## ScCdSi₂Bi₄B₂O₁₆ in P1̄
ML-r²SCAN shifted to the HSE06 gap results
efficiency of an ideal solar cell 0.5 μm thick by direct absorption: 20.8 %

## Y₂MnFeO₅ in Pmn2₁
ML-r²SCAN+U results
predicted least direct gap: 2.04 eV

## Cs2HfICl5 in I4mm
ML-r²SCAN+rVV10 results
vibrational free energy (298 K): -58 meV/atom

## C₁₂H₁₃FO₃ in P2₁
ML-r²SCAN+rVV10 results
electron density of states mass: 7.5 m_e

## Zr₄TiSc₃ in Pmma
ML-r²SCAN results
density: 5.00 g/cm³

## TaRh₆Ag in P4/mmm
ML-r²SCAN results
reflectance (450 nm): 64.7 %

## Ca2LaInTe5 in P-1
ML-r²SCAN+rVV10 results
predicted band gap with spin-orbit coupling: 1.15 eV

## HfRhCu2 in I4/mmm
ML-r²SCAN+rVV10 results
cohesive energy: 5.64 eV/atom